Estimates, from a fitted model

# ML-estimated elastic modulus E [GPa]; ML-estimated formation enthalpy [eV/atom]
SiPdPt$_3$, 190, -0.47
La$_3$Mo$_2$P$_3$Se$_{16}$, 43, -0.9
Rb$_9$LiYZn$_3$H$_{19}$, 28, -0.35
Eu2TiC, 52, -0.30
Sr$_6$Cr$_2$HO$_6$, 110, -2.4
Ti$_5$B$_2$As (space group I4/mcm), 280, -0.8
lanthanum gallium oxide (LaGa$_4$O$_{12}$), 110, -1.8
lithium lutetium silicide (LiLuSi$_2$), 120, -0.53
B$_2$Pd, 220, -0.13
AlBIr, 270, -0.57
Ag0.98H2C5S0.02N5, 13, 0.38
titanium zirconium boride (Ti$_{0.75}$Zr$_{0.25}$B$_2$), 555, -1.1
Ti$_5$Si$_{2.5}$Li$_{0.5}$, 200, -0.64
Cu$_{0.34}$Ni$_{0.66}$ intermetallic (space group Fm$\bar{3}$m), 190, -0.01
vanadium niobium carbide (V$_{0.99}$Nb$_{0.01}$C$_{0.964}$), 460, -0.55
Cu3SbS3.9O0.1, 70, -0.31
holmium cobalt silicide (Ho$_2$Co$_2$Si$_5$), 190, -0.69
Mo$_{0.23}$Pd$_{0.77}$ intermetallic, 240, -0.09
NdAl3Sn3, 76, -0.34
hafnium niobium gallium nitride (Hf$_4$NbGa$_4$N), 220, -0.8
cadmium titanium oxide (Cd$_2$TiO$_4$), 120, -2.2
Ce$_{23}$Ni$_7$Cd$_4$ intermetallic, 44, -0.27
YLi$_3$ intermetallic, 15, 0.02
hafnium aluminum carbide (HfAlC$_2$), 350, -0.60
In$_3$S$_{3.4}$Se$_{0.6}$, 55, -0.71
strontium yttrium copper oxide (Sr$_2$YCu$_3$O$_7$), 170, -2.2
silver lanthanum tungsten oxide (AgLaW$_2$O$_8$), 90, -2.4
Er$_{0.6337}$Y$_{0.0334}$Yb$_{0.667}$Lu$_{0.667}$Si$_2$O$_7$, 190, -3.5
Ti6GaSiC4, 310, -0.9
Sc$_{0.48}$Yb$_{1.52}$Si$_2$O$_7$ (space group C2/m), 200, -3.5
Ta0.5V0.5C (space group Fm-3m), 490, -0.64
CaZr$_6$Pd$_8$ intermetallic, 90, -0.73